Formula	Symmetry	Theory	Result
LaY2Bi3O9	P21	ML-r2SCAN meta-GGA	electronic contribution to the dielectric constant from r2SCAN 4.69
monoclinic CrCaTeO<sub>5</sub>	C2/c	ML-r²SCAN+U and HSE06	clamped-ion dielectric permittivity ε(∞) 3.89
BaCdS2	Pnma	ML-r2SCAN meta-GGA	clamped-ion dielectric permittivity ε(∞) 5.54
monoclinic In<sub>2</sub>Zn<sub>2</sub>O<sub>5</sub>	P2<sub>1</sub>/c	ML-r2SCAN meta-GGA	electronic contribution to the dielectric constant from r2SCAN 4.50
orthorhombic TlF<sub>3</sub>	Pnma	ML-r²SCAN and r²SCAN+rVV10	clamped-ion dielectric permittivity ε(∞) 3.48
tetragonal ZnRbF<sub>3</sub>	I4/mcm	ML-r²SCAN and HSE06	clamped-ion dielectric permittivity ε(∞) 2.28
monoclinic Sn<sub>2</sub>Mg<sub>12</sub>CeCa<sub>4</sub>P<sub>14</sub>	P2<sub>1</sub>	ML-r2SCAN meta-GGA	electronic contribution to the dielectric constant from r2SCAN 9.1
tetragonal Ga<sub>5</sub>La<sub>3</sub>GeO<sub>14</sub>	I4cm	ML-r2SCAN meta-GGA	electronic contribution to the dielectric constant from r2SCAN 3.66
cubic Ta<sub>2</sub>Ni<sub>2</sub>O<sub>7</sub>	Fd-3m	ML-HSE06 hybrid DFT	clamped-ion dielectric permittivity ε(∞) 4.98
orthorhombic AlScSiO<sub>5</sub>	Pnma	ML-r²SCANh	clamped-ion dielectric permittivity ε(∞) 3.09
orthorhombic Cr<sub>2</sub>Rb<sub>2</sub>S<sub>7</sub>	Ama2	ML-HSE06 hybrid DFT	clamped-ion dielectric permittivity ε(∞) 4.68
Pb3Sn7O20	P1	ML-r²SCANh	clamped-ion dielectric permittivity ε(∞) 4.58